Estimates from a network trained on simulations for possibly hypothetical materials

Compound	Symmetry	Case	Theory	Remark	Result
non-crystalline Cu0.53Si0.36P0.11	-	-	ML-r²SCAN	a learned potential made the glass	formation energy relative to the pure elements 0.13 eV/atom
W2BaO6	C2/m	-	ML-GW (G₀W₀@r2SCAN)	-	predicted band gap 2.20 eV
Nb0.8Tb0.2O2.3/GaN gate stack	-	-	ML-r2SCAN with hybrid band edges	a learned potential made the glass; this method failed a lab check; 4f levels left out	electron barrier height 0.95 eV
Cu2Y2P3	Cmcm	-	ML-r²SCAN	-	bulk modulus B_0 104 GPa
AlCoCa2S5	Cmc2_1	-	ML-r²SCAN	-	static ε_r 18.6
LaCoSc	C2/m	-	ML-r²SCAN	-	predicted band gap 0.00 eV
RhAl2Ac3O9	P-3m1	Al–Rh antisite pair, charge: 0	ML-r²SCAN	-	site-exchange energy for two neighboring atoms 0.28 eV
MgB2Se6 bilayer	-	-	ML-r2SCAN+rVV10	this method failed a lab check	ideal work of separation 0.264 J m⁻²
BeLiKS2	I-4m2	Li-on-K antisite	ML-HSE	further charges may be stable	(0/−) defect level above the top of the valence band 4.10 eV
Th2NaS3	C2/m	-	ML-r2SCAN+rVV10	-	plasma frequency 3.12 eV
Ag2MgGe	Fm-3m	-	ML-r²SCAN	-	modulus of rigidity (G) 16.2 GPa
CdZnMgPuBa2O8	C2/c	(3 1 -1)-oriented surface	ML-r²SCAN	-	surface energy per unit area 0.92 J m⁻²
I4/mmm CsAuCl3(100) on Pbam PbZrO3(001)	-	-	ML-r2SCAN+rVV10	this method failed a lab check	work of separation W_sep 0.45 J m⁻²
AlSb/GaAs0.5P0.5 on InP0.75Sb0.25(001)	-	-	ML-HSE06 with spin–orbit coupling	this method failed a lab check	hole barrier from AlSb into GaAs0.5P0.5 0.05 eV
Ti4VIr3	I4/mmm	(001) surface	ML-r²SCAN	-	WF 3.95 eV
SrCaB4Pt4C2	P1	-	ML-r²SCAN	-	plasma frequency 2.65 eV